Rough figures, taken from calculations and perturbed at random

We ran approximate HSE06 on N occupying one O site immediately neighbouring interstitial H in Si2N2O in Cmc21 and found that its binding energy at E_F = mid-gap is 2.3 eV. When sulfur replacing a phosphorus atom beside a phosphorus atom occupying an indium site in zinc-blende InP is calculated with approximate HSE06, the energy lowering upon pairing, P_In(0) + S_P(+1) → P_In–S_P(+1) is 1.08 eV. We ran approximate HSE06 on a nearest-neighbor pair of scandium in place of one silicon atom and a Mg_Si substitution in 4H-SiC and found that its binding energy, neutral complex from neutral partners is 0.23 eV. When the Mg_Hf-Sr_Hf complex in HfZrO4 in Pc (an ordered alloy) is calculated with approximate HSE06 (remark: the host may rearrange around Mg_Hf(0)), the binding energy (positive if they attract) (between neutral defects) is 1.23 eV. We ran approximate HSE06 on Si on Ga's site next to Si on Ga's site in InGaZnO4 in P2/m (an ordered alloy) and found that its binding energy (positive if they attract) (Si_Ga(+1) + Si_Ga(+1) → Si_Ga–Si_Ga(+2)) is -0.09 eV. When Cl on S's site next to N on S's site in 2H-WS2 in P63/mmc is calculated with approximate HSE06, the binding energy (Fermi level at mid-gap) is 0.84 eV. We ran approximate HSE06 on a nearest-neighbor pair of interstitial H and Ti in place of one Hf atom in o-HfO2 in Pca21 and found that its pair binding energy (Ti_Hf(-1) + H_i(-1) → Ti_Hf–H_i(-2)) is 0.13 eV. When the Be_Al-Si_Al pair in zinc-blende AlAs is calculated with approximate HSE06, the binding energy in the neutral charge state is 2.45 eV. We ran approximate HSE06 on Sn on the Si sublattice directly beside one C atom in place of a host O atom in quartz (SiO2) in P3221 and found that its binding energy, neutral complex from neutral partners is 0.37 eV. When the F-on-O substitution directly beside substitutional Y on the Ti site in anatase TiO2 in I41/amd is calculated with approximate HSE06, the complex binding energy with E_F at the conduction band's bottom is 0.11 eV. We ran approximate HSE06 on Si on In's site next to interstitial H in CuAu-I ordered InGaAs2 in P-4m2 (an ordered alloy) and found that its binding energy in the neutral charge state is -0.06 eV. We ran approximate HSE06 on a nearest-neighbor pair of an O_F substitution and sodium replacing a calcium atom in CaF2 in Fm-3m (remark: the host may rearrange around Na_Ca–O_F(0)) and found that its neutral-state association energy is 1.39 eV.